Estimated by a model fitted to DFT

| Formula | Method | Remark | Work of separation per unit area [J/m^2] |
|---|---|---|---|
| tantalum digermanide (10-10)/barium bromide (101) | ML-r²SCAN+rVV10 | this method failed a lab check: work of separation | 0.93 |
| tin(100)/strontium sulfide (100) | ML-r²SCAN+rVV10 | this method failed a lab check: work of separation | 0.47 |
| dimolybdenum nitride (001)/lutetium(10-10) | ML-r²SCAN+rVV10 | - | 3.58 |
| silver(100)/cubic lead titanate (110) | ML-r²SCAN+rVV10 | this method failed a lab check: work of separation | 0.87 |